Formula	Theory	Remark	Work of separation W$_{sep}$ [J/m²]
TiAl (101) on Ta-ended TaB$_{2}$ (0001)	ML-r²SCAN+rVV10	this method failed a lab check	4.6
Al (001) on Pb-ended PbTiO$_{3}$ (100)	ML-r²SCAN+rVV10	this method failed a lab check	0.7
Ni (111) on LaGaO$_{3}$ (120)	ML-r²SCAN+rVV10	this method failed a lab check	1.5
RuAl (110) on ScPO$_{4}$ (100)	ML-r²SCAN+rVV10	this method failed a lab check	0.8
Al (001) on Al$_{2}$SiO$_{5}$ (001)	ML-r²SCAN+rVV10	this method failed a lab check	0.9
Ir (111) on IrO$_{2}$ (110)	ML-r²SCAN+rVV10	this method failed a lab check	2.4
Mo (110) on NaTaO$_{3}$ (001)	ML-r²SCAN+rVV10	this method failed a lab check	1.9
Pt(001) on V2O5(001) (shcherbinaite structure)	ML-r²SCAN+rVV10	this method failed a lab check	0.7
Nb (110) on Ca-ended CaZrO$_{3}$ (010)	ML-r²SCAN+rVV10	this method failed a lab check	1.5
Cu$_{3}$Au (111) on CaF$_{2}$ (110)	ML-r²SCAN+rVV10	this method failed a lab check	0.5
Zn (0001) on VSi$_{2}$ (0001)	ML-r²SCAN+rVV10	this method failed a lab check	2.0
Pt (111) on Mo$_{2}$C (111)	ML-r²SCAN+rVV10	this method failed a lab check	4.1